Approximate values from a learned model for real and hypothetical materials (not calculations):

glassy Ge28Si11Sb5Se8S48 by ML-HSE (remark: a learned potential made the glass) => predicted band gap (tail states excluded) 2.41 eV
monoclinic TmMgAlSnO6 in P2_1/c by ML-r²SCAN => bulk modulus B0 181 GPa
orthorhombic Li2Si2O5 in Ccc2 by ML-r2SCAN+rVV10 => effective mass of electrons 0.55 m_e
a-Al2O3 with a W3Ni metal gate by ML-r²SCAN (remark: a learned potential made the glass) => unrelaxed work of adhesion 2.23 J/m^2
tetragonal Ti2WAu in P4/mmm, (102) surface plane by ML-r²SCAN => E_vac − EF 4.47 eV
tetragonal CuAsSbO6 in P4_2nm by ML-r²SCAN => effective mass of electrons 3.8 m_e
Sr2Ge3O8 in I-4 by ML-r2SCAN, without spin-orbit coupling, over all directions => effective mass of electrons 0.44 m_e
NaO3 in I4/mcm by ML-r²SCAN => effective mass of electrons 9.9 m_e
amorphous Ta67Ba19Bi14 oxide by ML-r2SCAN with HSE06's shift (remark: a learned potential made the glass; this method failed a lab check) => predicted band gap energy by the Tauc method 4.50 eV
monoclinic Dy3Hf6Mg10Sn6B4 in Cm by ML-r2SCAN+rVV10 (remark: 4f levels left out) => predicted energy gap 0.00 eV
Mn3Fe2Cu3Te4S4 in P-62m by ML-HSE => predicted energy gap 0.00 eV
monoclinic YNi3Cu9 in C2/m, (100) surface plane by ML-r²SCAN => specific surface energy 1.73 J/m^2
a-ZrO2 with a crystalline Hf3Al metal gate by ML-r²SCAN (remark: a learned potential made the glass; this method failed a lab check) => eWF 3.60 eV
BaHf2H2C4O12 in P42/m by ML-r2SCAN+rVV10 => modulus of elasticity in shear 31.1 GPa
rhombohedral W4Tc in R-3m, (0001) surface plane by ML-GGA-PBEsol => specific surface energy 3.57 J/m^2
monoclinic ZrGeH in C2/m by ML-r2SCAN, quasi-harmonic to first order => αV/3 at 300 K (r2SCAN) 8.9 ppm/K
monoclinic Cs2SiSe3 in C2/m, (20-1) surface plane, from the bulk band edges by ML-r2SCAN+rVV10 => IP 4.24 eV
orthorhombic Ag2CoIn2S5 in C222_1 by ML-r²SCAN => optical dielectric constant calculated with r2SCAN 7.02
monoclinic Ba3Al3Hf2SbO14 in P2/c, (010) surface plane by ML-r²SCAN => IP 5.05 eV
rhombohedral LiDyTe2 in R-3m, hydrogen interstitial defect by an ML model of the study of a defect (r2SCAN+rVV10, against HSE06's band edges) (remark: further charges may be stable) => defect formation energy E_f (EF at midgap, most favorable chemical potentials) 1.80 eV
orthorhombic AgHgNbO4 in Imma, (110) surface plane by ML-r²SCAN => IP 5.86 eV
film of cubic GaN (110) on cubic KCl (100) by ML-r2SCAN+rVV10 (remark: this method failed a lab check) => work of separation 0.47 J/m^2
orthorhombic Cs2TcBr4Cl2 in Amm2 by ML-r2SCAN+rVV10 => effective mass of electrons 6.3 m_e
tetragonal BiIn2O4 in P4/nnc, calculated at 300 K by ML-r2SCAN+rVV10 => isotopically pure lattice thermal conductivity 4.1 W/mK
hexagonal Na2Ni3O7 in P6_3/m, calculated at 300 K by ML-r2SCAN+U => isotopically pure lattice thermal conductivity 20.3 W/mK
rhombohedral KPaAs2 in R-3m, (10-11) surface plane by ML-r2SCAN+rVV10 => specific surface energy 0.79 J/m^2
glassy Ge33Si19Te27Se21 by ML-HSE (remark: a learned potential made the glass) => predicted band gap (tail states excluded) 1.61 eV
hexagonal In4PdB6 in P-6m2 by ML-r²SCAN => intrinsic resistivity at 300 K 14.0 μΩ·cm
amorphous Co50P36Ta14 by ML-r²SCAN (remark: a learned potential made the glass) => ΔE_form -0.39 eV per atom
monolayer PdSe2 on NbC(100) by ML-r2SCAN+rVV10 => rigid work of separation 1.24 J/m^2
orthorhombic Ca5In2Sb6 in Pnma, tellurium substituting for antimony, under the most favorable growth conditions for the defect by ML-r2SCAN+rVV10 with HSE06 band edges (remark: further charges may be stable) => defect formation enthalpy with the Fermi energy at midgap 0.87 eV
β-Al1.25In0.5Ga0.25O3–β-Ga0.5Al1.5O3 heterointerface, pseudomorphic on β-Al0.5Ga1.5O3(−201) by an ML model of a dielectric-dependent hybrid+SOC (remark: this method failed a lab check) => hole barrier from the first layer into the second layer 0.56 eV